Approximate values: calculated results with some random noise added.

This section concerns Mg_In-P_In in InP, whose transition level above valence band (+1/0) in approximate DFT (r2SCAN) is about 0.89 eV.
The migration barrier (along [0 1 0]) for Mo migration by the interstitial mechanism in Ga2O3 (C2/m, β-phase, charge +2, unpaired electrons: 2) (remark: In r2SCAN a form with the displaced host atom further from the guest, or the host further rearranged, lies up to 0.3 eV below the lowest compact form), according to approximate hybrid DFT (HSE06), is 0.98 eV.
The value we adopt for the approximate HSE06+SOC electron barrier from the first layer into the second of In0.0625Ga0.9375As0.0625P0.5Sb0.4375/Ge, strained to Ge (110) (remark: this method failed a lab check: barrier for electrons) is -0.2 eV.
The approximate hybrid DFT (HSE06) number for the energy relative to the main interface site (in place of P, in the first atomic layer of In0.5Ga0.5P) of the In0.5Al0.5P/In0.5Ga0.5P(001) heterostructure with an interfacial P atom replaced by Sb (1.55×10¹⁴ per cm²) is about 0.09 eV.
Checked the approximate hybrid DFT (HSE06) segregation energy (from the interior of Si) for the Cl interstitial at the interface between Si0.75Ge0.25 and the Si(110) substrate (1.19×10¹⁴ per cm²) (remark: the alloy is an ordered stand-in) and got about -0.06 eV.
For the hole barrier from the first layer into the second for β-(InxGa1−x)2O3 (x = 0.25)/β-(InxGa1−x)2O3 (x = 0.125), strained to β-In0.5Ga1.5O3 (010) (remark: this method failed a lab check: barrier for holes), the approximate dielectric-dependent hybrid+SOC value is 0.04 eV.
The approximate r2SCAN (VASP, relaxed) value of the shift of the electron barrier for As for Ge in plane 1 (site 6, with 1 Ti, 1 Ge and 2 Si as neighbours) at a contact of amorphous Ti0.50(Si,Ge)0.50 on Si0.5Ge0.5, wide sample 6 is about -0.13 eV.
The approximate hybrid DFT (HSE06) functional places the binding energy (positive if they attract) (between neutral defects) for Bi_Si-Bi_Si in Si at -0.1 eV.
